Values estimated by a neural network for possibly hypothetical materials:

junction between β-CoGaO3 and β-Al1.5In0.25Ga0.25O3 grown on β-Ga2O3(001)
functional: an ML model of a dielectric-dependent hybrid+SOC
remark: this method failed a lab check
CBM of β-Al1.5In0.25Ga0.25O3 relative to β-CoGaO3: 0.8 eV

La3Ag2Sb5O15 (space group P21/m), La vacancy, in the growth that favours it most
functional: ML-r2SCAN+rVV10 with HSE06 band edges
remark: further charges may be stable
formation energy with the Fermi level at midgap: 1.7 eV

PbSnO3/Ba0.5Pb0.5TiO3 on SrZrO3(001)
functional: an ML model of a dielectric-dependent hybrid+SOC
remark: this method failed a lab check
VBM of PbSnO3 relative to Ba0.5Pb0.5TiO3: -0.2 eV

glassy In34As13Ta53
functional: ML-r2SCAN+rVV10
remark: a learned potential made the glass
Young's modulus of elasticity: 97 GPa

Ti74Cu13H13 glass (density 2.378 g/cm³)
functional: ML-r2SCAN+rVV10
remark: a learned potential made the glass
Young's modulus of elasticity: 111 GPa

52.2GeO2–39.1HfO2–8.7B2O3 glass (mol%)
functional: ML-r2SCAN+rVV10
remark: a learned potential made the glass
mass per unit volume: 5.6 g/cc

Cd28O5S23 (space group P-4m2), neutral O vacancy, O-rich
functional: ML-r2SCAN+rVV10
energy of formation: 2.7 eV

CuAu(101) on MgF2(100) (rutile structure)
functional: ML-r2SCAN+rVV10 with HSE06 band edges
Schottky barrier height for electrons: 3.0 eV

triclinic CuAu4Si (copper gold silicide) (space group #2)
functional: ML-r2SCAN meta-GGA
estimated bandgap energy: 0.0 eV

trigonal Cu2GaSe2S (01-11) surface (space group #164)
functional: ML-r2SCAN meta-GGA
electron work function: 5.4 eV

cubic Y3AlBr3 (yttrium aluminum bromide) (space group #221), (100) surface
functional: ML-r2SCAN meta-GGA
H adsorption energy (r2SCAN): -0.3 eV

amorphous Ni74P18Co8
functional: ML-r2SCAN meta-GGA
remark: a learned potential made the glass; the modulus is about 15% above a fully relaxed glass's
Young's modulus of elasticity: 122 GPa

hexagonal C (space group #194), dilute limit of Sr doping
functional: ML-r2SCAN+rVV10
solution energy relative to the elemental solute: 7.5 eV

amorphous Si58Mg42 oxynitride with 28% N
functional: ML-r2SCAN meta-GGA
remark: a learned potential made the glass
estimated gap with tail states: 3.4 eV

cubic Rb2InGaF6 (rubidium indium gallium fluoride) (space group #225)
functional: ML-r2SCAN meta-GGA
incompressibility: 45 GPa

orthorhombic Al3ScIn intermetallic (space group #63), (010) surface
functional: ML-r2SCAN meta-GGA
electron work function: 4.2 eV

Mn in Rh at 600 K
functional: ML-r2SCAN meta-GGA
free energy of grain boundary segregation: -0.1 eV

TiFe in contact with InP(100)
functional: ML-r2SCAN with HSE06 band edges
remark: this method failed a lab check
Schottky barrier height for electrons: 0.3 eV

monoclinic CsK6NaZn4Ge4 (space group #10)
functional: ML-r2SCAN meta-GGA
formation enthalpy: -0.2 eV/atom

trigonal Ta3WC2 (tantalum tungsten carbide) (space group #164), neutral vacant Ta site, tantalum-rich environment
functional: ML-r2SCAN meta-GGA
energy of formation: 4.0 eV

cubic SrMg intermetallic (space group #221), (221) surface
functional: ML-r2SCAN+rVV10
specific surface energy: 0.6 J m⁻²

orthorhombic Ba2GaBi3 intermetallic (space group #25)
functional: ML-r2SCAN+rVV10
plasma energy: 3.1 eV

tetragonal ZrNi6Al intermetallic (space group #123)
functional: ML-r2SCAN meta-GGA
estimated bandgap energy: 0.0 eV

hexagonal K9LiAl2Si8Sn2 (space group #194)
functional: ML-DD-r2SCANH with spin-orbit coupling
estimated bandgap energy: 1.5 eV

ZnO/Mg0.1875Cd0.1875Zn0.625O on Cd0.25Zn0.75O(10−10)
functional: ML-HSE06+SOC
remark: this method failed a lab check
VBM of ZnO relative to Mg0.1875Cd0.1875Zn0.625O: 0.1 eV

trigonal Pt3Te7 (platinum telluride) (space group #147)
functional: ML-r2SCAN+rVV10
plasma energy: 3.5 eV

Ir(111)/rutile-structured RuO2(110) interface
functional: ML-r2SCAN+rVV10
remark: this method failed a lab check
work of separation (WoS): 2.1 J m⁻²

olivine-type Ca2GeS4, temperature: 300
functional: ML-r2SCAN+rVV10
isotropic average of the lattice thermal conductivity tensor at room temperature without isotopic disorder (phonon Boltzmann equation, r2SCAN meta-GGA): 4 W m⁻¹ K⁻¹

cubic GeTe(100)/CuInSe2(101) heterostructure, fit 2
functional: ML-r2SCAN+rVV10 with HSE06 band edges
VBM of GeTe relative to CuInSe2: 0.9 eV

2L-HgSb2S4
functional: ML-r2SCAN+rVV10
remark: this method failed a lab check
interlayer separation energy: 0.43 J m⁻²

1L PtSe2/Td-MoTe2 interface
functional: ML-r2SCAN+rVV10
unrelaxed separation energy per unit area: 0.3 J m⁻²

rhombohedral FrAgF6 (francium silver fluoride) (space group #166), F interstitial
functional: ML-HSE06 hybrid DFT
remark: further charges may be stable
E(0/-) - E_VBM: 2.6 eV